Predictions of a model fitted to DFT for known or invented materials (not calculations).

Compound  Symmetry  Theory  Interband ε2 (2 eV)
RhPt$_{2}$Zn$_{3}$  P6$_{2}$22, no. 180  ML-r2SCAN  19.8
RhNiP  Pnma, no. 62  ML-r2SCAN  20.3
Mg3Ag2Al7  R-3m  ML-r2SCAN  29.8
Ga$_{4}$AlMn$_{5}$  P4/mmm, no. 123  ML-r2SCAN  18.4
Ba$_{2}$Pt$_{2}$Ge  Immm, no. 71  ML-r2SCAN  14.1
Er$_{16}$Al$_{7}$SiGe$_{16}$  P3m1, no. 156  ML-r2SCAN  19.8
Ba$_{9}$Zn$_{2}$Sb$_{7}$As$_{3}$  P3m1, no. 156  ML-r²SCAN+rVV10  7.8
Mg$_{3}$Ti$_{9}$Mn$_{12}$Ga$_{15}$Cu  P3, no. 143  ML-r2SCAN  22.4
BaPtNb$_{4}$Ge$_{2}$  R-3m, no. 166  ML-r2SCAN  20.7
Ca2LuYSe4 (calcium lutetium yttrium selenide)  Pmmm  ML-r²SCAN+rVV10  1.27
TiCrSi$_{2}$Sn$_{2}$  P-1, no. 2  ML-r2SCAN  26.2
Zr$_{3}$Pt$_{4}$  R-3, no. 148  ML-r2SCAN  19.3
Fe$_{2}$RhTe$_{4}$  Imma, no. 74  ML-r2SCAN  16.3
Zr$_{3}$Al$_{4}$  I4/mmm, no. 139  ML-r2SCAN  18.9
Y$_{6}$InTe$_{3}$S$_{2}$  C2/m, no. 12  ML-r²SCAN+rVV10  8.8
Hf$_{3}$Al$_{8}$Ga$_{21}$Ag$_{16}$  C2/m, no. 12  ML-r2SCAN  29.9